Approximate values from a learned model for possibly hypothetical materials.

NiAl(110)/LaScO3(001) | ML-r2SCAN+rVV10 with HSE06 band edges | electron barrier: 2.2 eV
Cu3Ru/a-ZrO2 | ML-DFT-r2SCAN (remark: a learned potential made the glass; this method failed a lab check) | effective work function: 4.1 eV
LaGaO3–NaTaO3 heterointerface, (001) orientation, at the in-plane lattice constant of KTaO3 | an ML model of a dielectric-dependent hybrid + SOC (remark: this method failed a lab check) | electron barrier from the first layer into the second: -1.5 eV
Ba2 C2 F3 O6 Y1 in Pbcn, orthorhombic, H interstitial (H_i), in the growth regime where the defect forms most readily | ML-r2SCAN with HSE06 band edges (remark: further charges may be stable) | formation energy with Fermi level in mid gap: 1.9 eV